A fitted model's guesses for materials that may not exist (not first-principles results):

Formula	Case	Method	Solution energy referenced to the solute's elemental chemical potential [eV]
face-centered cubic Au	Mn in dilute solid solution	ML-r²SCAN	-0.88